# Surrogate-model predictions for possibly hypothetical materials

ML-r2SCAN run on Nb₂Se₃/Ge (111) interface finished: interfacial energy γ = 0.8 J m⁻²